Compound	Symmetry	Case	Functional	Remark	Result
hexagonal Ba2Ru9B6	P6/mmm, no. 191	-	ML-r2SCAN	-	total solar absorptance of an opaque surface 42 %
AgHg2GaS4	Pmn21	-	ML-HSE06+D3	-	predicted Eg^dir 1.4 eV
tetragonal Fr2CaCl4	I4/mmm, no. 139	-	ML-r²SCAN+rVV10 shifted to the HSE06 gap	-	long-wavelength index of refraction 1.7
trigonal ScMgAu2Al2	P-3m1, no. 164	-	ML-r2SCAN	-	interband contribution to ε2 at 0.5 eV 44
orthorhombic YInO3	-	In-on-Y antisite, under the most favorable growth conditions for the defect	ML-r²SCAN with HSE06 band edges	further charges may be stable	charge-state +2 formation energy (EF at the VB maximum) 0.0 eV
TiCo6Ni2Ge3	P4/mmm	-	ML-r2SCAN	-	volume-normalized absorption cross section of a small nanosphere in water (700–1350 nm) 4.2 μm²/μm³
orthorhombic ScGaTe2Se	Pnma, no. 62	-	ML-r²SCAN+rVV10	-	average volume per atom 29 A^3/atom
cubic Y4GaAl12	Im-3m, no. 229	-	ML-r2SCAN	-	interband contribution to ε2 at 1 eV 52
MnRh6Zn5	Cmmm	-	ML-r2SCAN	-	Fermi-surface rms average of vF 3.9 ×10⁵ m/s
orthorhombic Lu2NiSi6	Cmmm, no. 65	-	ML-r2SCAN	-	transport spin polarization Pt 8 %
orthorhombic Zr3N2	Immm, no. 71	-	ML-r2SCAN	-	D(EF) 0.42 per eV per atom
Er2Tm2InGa6Rh	P4/mmm	-	ML-r²SCAN+rVV10	-	interband contribution to ε2 at 2 eV 25